non-crystalline Zr₀.₅₅Nb₀.₃₅Si₀.₁O₂.₁₇₅; ML-r2SCAN+rVV10 (remark: a learned potential made the glass); formation energy E_f -3.27 eV per atom